Surrogate-model predictions

With surrogate r2SCAN+rVV10, we obtain for HfGe$_2$(010) deposited on ScNiSb(100) (remark: this method failed a lab check: work of separation) a work of separation (WoS) of 2.4 J/m2. Calculations on Hf$_5$Ge$_3$(0001) deposited on Rh(111) with surrogate r2SCAN+rVV10 yield a work of separation (WoS) of 4.5 J/m2. With surrogate r2SCAN+rVV10, we obtain for Rh$_2$P(111) deposited on LaPb$_3$(100) a work of separation (WoS) of 2.4 J/m2. With surrogate r2SCAN+rVV10, we obtain for HfMo$_2$(111) deposited on PtCoO$_2$(0001) a work of separation (WoS) of 7 J/m2. With surrogate r2SCAN+rVV10, we obtain for ilmenite-type CaSnO$_3$(10-14) deposited on NdRhO$_3$(100) a work of separation (WoS) of 2.3 J/m2. Calculations on RuB$_2$(001) deposited on NaI(100) with surrogate r2SCAN+rVV10 (remark: this method failed a lab check: work of separation) yield a work of separation (WoS) of 1.1 J/m2. With surrogate r2SCAN+rVV10, we obtain for PtGe(101) deposited on AlB2-type YSi$_2$(10-11) a work of separation (WoS) of 2.2 J/m2. With surrogate r2SCAN+rVV10, we obtain for Hf$_3$Ge(100) deposited on GeSe(001) (remark: this method failed a lab check: work of separation) a work of separation (WoS) of 2.7 J/m2. With surrogate r2SCAN+rVV10, we obtain for Rh(110) deposited on ZrCl$_2$(0001) (remark: this method failed a lab check: work of separation) a work of separation (WoS) of 0.5 J/m2. Calculations on P63/mmc RhTe(10-11) on Pm-3m MgAu(100) with surrogate r2SCAN+rVV10 yield a work of separation (WoS) of 2.5 J/m2. Calculations on SrHg(100) deposited on ε-GaSe(0001) with surrogate r2SCAN+rVV10 (remark: this method failed a lab check: work of separation) yield a work of separation (WoS) of 0.8 J/m2. With surrogate r2SCAN+rVV10, we obtain for Hf(0001) on NbC(001) (rock salt structure) (remark: this method has passed no lab check, and failed one on pairs that react) an interfacial cleavage energy of 3.6 J/m2. Calculations on RuO$_2$(100) deposited on BaAgP(10-10) with surrogate r2SCAN+rVV10 (remark: this method failed a lab check: work of separation) yield a work of separation (WoS) of 1.4 J/m2. With surrogate r2SCAN+rVV10, we obtain for WC(10-10) deposited on LaCd(111) a work of separation (WoS) of 2.9 J/m2. Calculations on Al(111) bonded to HfSiO$_4$(101) with surrogate r2SCAN+rVV10 (remark: this method failed a lab check: a work of adhesion's change between two substrates) yield an interfacial cleavage energy of 1.2 J/m2. Calculations on LaZn(110) deposited on SrTiO$_3$(100) with surrogate r2SCAN+rVV10 (remark: this method failed a lab check: work of separation) yield a work of separation (WoS) of 2.3 J/m2. Calculations on Pb(100) deposited on Ta$_4$N$_5$(001) with surrogate r2SCAN+rVV10 yield a work of separation (WoS) of 1.1 J/m2. With surrogate r2SCAN+rVV10, we obtain for Pd(110) deposited on LaTe(100) a work of separation (WoS) of 3 J/m2. With surrogate r2SCAN+rVV10, we obtain for Pd$_2$Ge(10-10) deposited on WN(0001) a work of separation (WoS) of 4.4 J/m2. Calculations on YB$_2$(10-11) deposited on Pd(110) with surrogate r2SCAN+rVV10 yield a work of separation (WoS) of 4 J/m2. With surrogate r2SCAN+rVV10, we obtain for FePt(001) deposited on TlInS$_2$(10-10) (remark: this method failed a lab check: work of separation) a work of separation (WoS) of 1.8 J/m2. Calculations on ZrTe$_2$(0001) deposited on CuInSe$_2$(110) with surrogate r2SCAN+rVV10 (remark: this method failed a lab check: work of separation) yield a work of separation (WoS) of 0.2 J/m2. Calculations on MoN(11-20) deposited on K$_2$Te(111) with surrogate r2SCAN+rVV10 (remark: this method failed a lab check: work of separation) yield a work of separation (WoS) of 1.1 J/m2. Calculations on P-3m1 TiTe2(0001) on P63/mmc MgMoN2(0001) with surrogate r2SCAN+rVV10 (remark: this method failed a lab check: work of separation) yield a work of separation (WoS) of 1.3 J/m2. Calculations on TbMg(100) deposited on HfSi$_2$(010) with surrogate r2SCAN+rVV10 yield a work of separation (WoS) of 3.9 J/m2. Calculations on Fd-3m Ge(111) on R-3m La2GeI2(0001) with surrogate r2SCAN+rVV10 yield a work of separation (WoS) of 0.3 J/m2. With surrogate r2SCAN+rVV10, we obtain for Nb(110) deposited on WTe$_2$(001) a work of separation (WoS) of 1.7 J/m2. With surrogate r2SCAN+rVV10, we obtain for Be(0001) bonded to α-cristobalite-structured SiO$_2$(111) (remark: this method failed a lab check: a work of adhesion's change between two substrates) an interfacial cleavage energy of 0.5 J/m2. Calculations on RuB$_2$(001) deposited on AgCl(100) with surrogate r2SCAN+rVV10 (remark: this method failed a lab check: work of separation) yield a work of separation (WoS) of 1.7 J/m2. With surrogate r2SCAN+rVV10, we obtain for Ti$_5$Si$_3$(10-10) deposited on HoS(100) a work of separation (WoS) of 2.3 J/m2. Calculations on Fm-3m Cu(110) on Ia-3 Y2O3(110) with surrogate r2SCAN+rVV10 (remark: this method failed a lab check: work of separation) yield a work of separation (WoS) of 1.7 J/m2. With surrogate r2SCAN+rVV10, we obtain for ScAl$_3$(100) deposited on perovskite CaSnO$_3$(010) (remark: this method failed a lab check: work of separation) a work of separation (WoS) of 2.8 J/m2.